Estimates, from a fitted model

For each compound: ML-estimated enthalpy of formation [eV/atom]; ML-estimated thermal conductivity [W/(cm K)]
CeMn5 is -0.13, 0.044
CoNiSn2 is -0.20, 0.27
Sb2BeCl8 is -1.15, 0.0066
SrH2O2 is -2.01, 0.08
Cu0.9Ag0.1 (space group Fm-3m) is 0.02, 2.9
Ba2ZnTi2O7 is -3.14, 0.015
CuAu2Se4 is -0.07, 0.0077
Rb2HfI6 is -1.41, 0.0050
MgBaO2 is -2.96, 0.028
NdTm3Ge2S10 is -1.65, 0.011
Ce3Si5 is -0.74, 0.066
K2HgAs4C4 (space group Fd-3m, No. 227) is 0.40, 0.020
Ca2.1Y0.34F0.9 (space group Fm-3m, No. 225) is -1.70, 0.11
Gd2AlNi9 is -0.37, 0.21
Ni2Au is 0.02, 0.65
GdCu2Pd2F15 is -2.06, 0.017
pyrochlore La2Ir2O7 is -2.30, 0.033
Tl2Cu is 0.09, 0.36
BaEuCoO4 is -2.64, 0.029
Na2H2SeO5 is -1.38, 0.015
GdAlBr6 is -1.78, 0.008
K2NaYCl6 is -2.43, 0.012
Al3Cr7Cu8 is -0.04, 0.12
Ni2MnC is -0.06, 0.16